Estimates for ideal, clean interfaces

With ML-predicted r2SCAN+rVV10, we obtain for Fm-3m PbS(100) on F-43m ScNiBi(110) a work of separation of 1.35 J/m². With ML-predicted r2SCAN+rVV10, we obtain for AlInP2(112) [P-4m2] [zincblende (110)] covered by HfTe3(001) [P2_1/m] (remark: this method failed a lab check: work of separation) a work of separation of 0.45 J/m². Calculations on Fm-3m Pb(110) on I-42d ZnSnSb2(110) with ML-predicted r2SCAN+rVV10 (remark: this method failed a lab check: work of separation) yield a work of separation of 0.77 J/m². With ML-predicted r2SCAN+rVV10, we obtain for Al(111) [Fm-3m] covered by Nb(111) [Im-3m] a work of separation of 3.5 J/m². With ML-predicted r2SCAN+rVV10, we obtain for Y3Ge5(010) [Fdd2] covered by YGe(001) [Cmcm] a work of separation of 1.66 J/m². Calculations on SiTe2(01-11) [P-3m1] covered by FeCo(110) [Pm-3m] with ML-predicted r2SCAN+rVV10 yield a work of separation of 2.55 J/m². With ML-predicted r2SCAN+rVV10, we obtain for GaN(11-20) [P6_3mc] covered by Pd5B2(100) [C2/c] (remark: this method failed a lab check: work of separation) a work of separation of 2.18 J/m². Calculations on Nb3Ge(110) [Pm-3n] covered by Ni2Si(001) [Pnma] with ML-predicted r2SCAN+rVV10 yield a work of separation of 4.49 J/m². With ML-predicted r2SCAN+rVV10, we obtain for Pm-3m HfRu(110) on Im-3m Fe(110) a work of separation of 4.38 J/m². With ML-predicted r2SCAN+rVV10, we obtain for TaNi3(010) [Pmmn] covered by TiSe2(0001) [P-3m1] a work of separation of 2.12 J/m². With ML-predicted r2SCAN+rVV10, we obtain for BaSi2O5(100) [Pnma] covered by WSi2(001) [I4/mmm] (remark: this method failed a lab check: work of separation) a work of separation of 0.29 J/m². Calculations on YGe3(001) [Cmcm] covered by Be(0001) [P6_3/mmc] with ML-predicted r2SCAN+rVV10 yield a work of separation of 2.12 J/m². With ML-predicted r2SCAN+rVV10, we obtain for Nb5Se4(110) [I4/m] covered by CoSn2(110) [I4/mcm] a work of separation of 1.05 J/m². Calculations on Cr(110) on BaF2(110) (fluorite structure) with ML-predicted r2SCAN+rVV10 (remark: this method failed a lab check: a work of adhesion's change between two substrates) yield a work of separation of 0.63 J/m². Calculations on Mo(100) [Im-3m] covered by LaSn3(100) [Pm-3m] with ML-predicted r2SCAN+rVV10 yield a work of separation of 3.23 J/m². With ML-predicted r2SCAN+rVV10, we obtain for Gd2O3(110) [Ia-3] covered by Ir2P(110) [Fm-3m] (remark: this method failed a lab check: work of separation) a work of separation of 1.68 J/m². With ML-predicted r2SCAN+rVV10, we obtain for Pm-3m TbMg(111) on P4/mmm FePt(001) a work of separation of 3.63 J/m². Calculations on ScNbO4(110) [P2/c] covered by Th(110) [Fm-3m] with ML-predicted r2SCAN+rVV10 (remark: this method failed a lab check: work of separation) yield a work of separation of 2.55 J/m². With ML-predicted r2SCAN+rVV10, we obtain for P21212 Pd7Se4(010) on F-43m LiZnN(100) (remark: this method failed a lab check: work of separation) a work of separation of 1.86 J/m². With ML-predicted r2SCAN+rVV10, we obtain for NaMgAs(001) [P4/nmm] covered by CuTe(001) [Pmmn] (remark: this method failed a lab check: work of separation) a work of separation of 0.35 J/m². With ML-predicted r2SCAN+rVV10, we obtain for the NiAl(110)–layered boron nitride-type BN(0001) interface (remark: this method failed its lab check) a work of separation of 0.32 J/m². Calculations on NdMg2(111) [Fd-3m] covered by MgB2(0001) [P6/mmm] with ML-predicted r2SCAN+rVV10 yield a work of separation of 4.05 J/m². Calculations on P63/mmc WB2(0001) on P-3m1 PtS2(0001) with ML-predicted r2SCAN+rVV10 (remark: this method failed a lab check: work of separation) yield a work of separation of 2.79 J/m². With ML-predicted r2SCAN+rVV10, we obtain for P63/mmc MnAs(10-10) on Cmcm ZrSi2(021) a work of separation of 1.86 J/m². Calculations on CaZnF4(112) [I4_1/a] covered by Cu(100) [Fm-3m] with ML-predicted r2SCAN+rVV10 (remark: this method failed a lab check: work of separation) yield a work of separation of 0.77 J/m². Calculations on CaCO3(0001) [R-3c] covered by Er2O2Se(0001) [P-3m1] with ML-predicted r2SCAN+rVV10 yield a work of separation of 0.79 J/m². Calculations on KCl(110) [Fm-3m] covered by Zr5Te4(110) [I4/m] with ML-predicted r2SCAN+rVV10 (remark: this method failed a lab check: work of separation) yield a work of separation of 0.42 J/m². Calculations on Zn(0001) on NaF(001) (rock salt structure) with ML-predicted r2SCAN+rVV10 (remark: this method failed a lab check: a work of adhesion's change between two substrates) yield a work of separation of 0.34 J/m². With ML-predicted r2SCAN+rVV10, we obtain for Pd7Se4(100) [P2_12_12] covered by YRh2(100) [Fd-3m] a work of separation of 3.71 J/m². With ML-predicted r2SCAN+rVV10, we obtain for MgAg(110) [Pm-3m] covered by Nb3Se4(10-10) [P6_3/m] a work of separation of 1.18 J/m². With ML-predicted r2SCAN+rVV10, we obtain for Fm-3m HoS(100) on Pmmm KAuO2(010) (remark: this method failed a lab check: work of separation) a work of separation of 0.42 J/m². Calculations on TaB(010) [Cmcm] covered by Zr2Ni(211) [I4/mcm] with ML-predicted r2SCAN+rVV10 yield a work of separation of 4.71 J/m².